orthorhombic BaCaGeO4 [P212121] by ML-HSE -> ion-clamped dielectric constant 3.23
orthorhombic Sr18MnHf6Ge2O36 [Fmmm] by ML-r²SCAN -> ion-clamped dielectric constant 3.96
TaNS [P213] by ML-HSE -> ion-clamped dielectric constant 10.5
AsCsS3 [Pnma] by ML-HSE -> ion-clamped dielectric constant 3.88